Surrogate-model predictions (not first-principles results):

Hf8MoSb2 (Immm, orthorhombic) by ML-r²SCAN → Fermi-surface rms average of vF 2.72 ×10⁵ m/s
Al3Hf2Mn (R-3m, rhombohedral) by ML-r²SCAN → Fermi-surface rms average of vF 2.33 ×10⁵ m/s
SrGa2Fe4Co3Si (Cmc21) by ML-r²SCAN → Fermi-surface rms average of vF 2.76 ×10⁵ m/s
InMnNi (R3, rhombohedral) by ML-r²SCAN → Fermi-surface rms average of vF 3.80 ×10⁵ m/s
V2SbMg (P4/mmm) by ML-r²SCAN → Fermi-surface rms average of vF 3.37 ×10⁵ m/s
Ga2In5Y (P3m1, trigonal) by ML-r²SCAN → Fermi-surface rms average of vF 8.2 ×10⁵ m/s
La2AuIrSi4 (Amm2) by ML-r²SCAN → Fermi-surface rms average of vF 5.44 ×10⁵ m/s
Lu21Ti2CdCu7N8 (P1) by ML-r²SCAN → Fermi-surface rms average of vF 2.01 ×10⁵ m/s
AsBi4Cr (C2/m, monoclinic) by ML-r2SCAN+rVV10 → Fermi-surface rms average of vF 5.85 ×10⁵ m/s
Ca3Mg2In2 (Immm) by ML-r²SCAN → Fermi-surface rms average of vF 5.78 ×10⁵ m/s
LaRuScSr (P4mm, tetragonal) by ML-r²SCAN → Fermi-surface rms average of vF 3.34 ×10⁵ m/s
Ba2Au4Si3Bi (P-4m2) by ML-r²SCAN → Fermi-surface rms average of vF 6.32 ×10⁵ m/s